Values estimated by a neural network for materials that may not exist

junction between β-Al$_{0.5}$In$_{0.25}$Ga$_{1.25}$O$_3$ and β-Al$_{0.75}$In$_{0.25}$GaO$_3$ (substrate: β-Al$_{1.25}$In$_{0.25}$Ga$_{0.5}$O$_3$(001))
functional: an ML model of a dielectric-dependent hybrid with spin–orbit coupling
remark: this method failed a lab check
VBM of the first layer relative to the second layer: 0.10 eV